Estimates for ideal, clean interfaces

Task: estimate the ML-predicted r2SCAN+rVV10 result for Y2BiO2(101) covered by HfMo2(110).
Answer: ideal work of separation (W_sep) 2.6 J/m²

Q: What does ML-predicted r2SCAN+rVV10 give for YGa2(0001) covered by Dy(0001)?
A: The ideal work of separation (W_sep) is 2.7 J/m².